# Properties predicted by machine learning for possibly hypothetical materials (not first-principles results)

With ML-r²SCAN, we obtain for trigonal V₅K₃O₁₄ (P31m, No. 157) a static permittivity of 18.7.

With ML-HSEsol, we obtain for tetragonal AlKTe₂ (I4̄2d, No. 122) a static permittivity of 8.9.